Machine-learning estimates, not calculations

Crystal & Case & Method & Result \\
\hline
C & substitutional Zn on the C sublattice diffusing with a C vacancy with charge 0, diamond-cubic & estimated r2SCAN & migration energy 8.3 eV \\
Si2N2O & C_N–V_N complex with charge +2, orthorhombic & ML-predicted HSE06 & migration barrier 3.91 eV \\
anatase TiO2 & +4 state of mobile interstitial Cr & ML-r2SCAN & migration barrier 1.38 eV \\
hexagonal La2O3 & Co(i) [-1] & surrogate HSE06 & migration barrier 0.8 eV \\